Rough figures, taken from calculations and perturbed at random.

This section concerns Cl on C's site next to interstitial H in 4H-SiC (P63mc), whose E_bind for neutral defects (> 0 is attractive) in approximate HSE06 hybrid DFT is 2.9 eV.
In the approximate r²SCAN with HSE06 band edges description of a-Al₂O₃ covered by W₃Hf (remark: a learned potential made the glass; doubtful), the p-type barrier height is about 4.4 eV.
With exchange and correlation described by approximate r2SCAN meta-GGA, the metastable transition level ε(2+/1+) measured from the VBM for a N substitutional on O next to a Nb substitutional on Sn (N(O)–Nb(Sn)) in rutile stannic oxide is about -0.8 eV.
At the approximate r²SCAN+rVV10 with HSE06 band edges level, the electron barrier from GeI₂ into Mo₀.₅W₀.₅S₂ for a bilayer with MoₓW₁₋ₓS₂ (x = 0.5) on top of GeI₂ is about -0.32 eV.
For Ni diffusing interstitially in polar orthorhombic hafnia (q = +2, unpaired electrons: 2), we find the approximate r2SCAN meta-GGA migration barrier along [0 0 1] to be about 2.40 eV.
Question: For Bi2Te2Se on HfSeS (remark: this method failed a lab check: barrier for holes), what is the hole barrier from HfSeS into Bi₂Te₂Se in approximate r²SCAN+rVV10 with HSE06 band edges? Answer: -0.6 eV.
Approximate PBE0 puts the transition level ε(1-/2-) measured from the VBM for a Hf substitutional on Al next to H at an interstitial site (Hf(Al)–Hᵢ) in corundum (aluminum oxide) at 7.84 eV.
[approximate HSE06 hybrid DFT] The E_bind for neutral defects (> 0 is attractive) for substitutional Al next to O at an interstitial site (Al(Ge)–Oᵢ) in diamond-cubic germanium (Fd-3m) is 0.74 eV.
The table lists the approximate HSE06 hybrid DFT migration barrier in all three dimensions for Au diffusing interstitially in orthorhombic yttrium trifluoride (q = +3) as about 1.9 eV.
Q: What is the approximate HSE06 hybrid DFT E_bind for neutral defects (> 0 is attractive) for a S substitutional on P next to a Si substitutional on In (S(P)–Si(In)) in ZB indium(III) phosphide? A: about -0.7 eV.
The electron barrier from ZrS₃ into HfNI for a bilayer with HfNI on top of ZrS₃, according to approximate r²SCAN+rVV10 with HSE06 band edges, is 1.1 eV.
In the case of a Σ13(510) grain boundary in Mo with substitutional S at the loose site, the E_seg per defect from approximate r²SCAN (VASP, on a learned potential's structure, coarse mesh, grain ang: 14, relaxed ang: 10) is -1.03 eV.
